Compound; Symmetry; Case; Functional; Remark; Result
Ga7Al3(121); Immm, orthorhombic; -; ML-DFT-r2SCAN; -; surface energy 0.52 J/m^2
SrMg7Ni2Te10; C2/m, monoclinic; -; ML-DFT-r2SCAN; -; enthalpy of formation -0.88 eV/atom
Nb2Te4O13; P-1, triclinic; -; ML-DFT-r2SCAN; -; valence-band hole effective mass 3.6 m0
Ti4SnP2S; P-6m2; -; ML-DFT-r2SCAN; -; enthalpy of formation -1.20 eV/atom
indium monoselenide (0001) (P-6m2) with an iridium trifluoride (0001) overlayer; -; -; ML-r²SCAN+rVV10 with HSE06 band edges; -; barrier height for holes going from IrF3 to InSe -0.11 eV
Mg2Sn11Se4S10; Cm, monoclinic; -; ML-r²SCAN and PBEsol+U; -; low-frequency dielectric constant 60.8
Sc11Zn4In9; Cmmm, orthorhombic; -; ML-DFT-r2SCAN; -; shear elastic modulus 44.8 GPa
a-ITO (In:Sn = 58:42); -; -; ML-r²SCAN+rVV10; a learned potential made the glass; Young modulus 116 GPa
LiGa3As2S2; P-4m2, tetragonal; -; ML-DFT-r2SCAN; -; predicted band-gap energy 1.47 eV
YNi4Si; F-43m; (331) surface; ML-DFT-r2SCAN; -; surface energy 1.67 J/m^2
C14H17NO3S(101); P21, monoclinic; -; ML-r²SCAN+rVV10; -; surface energy 0.12 J/m^2
BaP3; C2/m; -; ML-DFT-HSE06; -; predicted band-gap energy 1.01 eV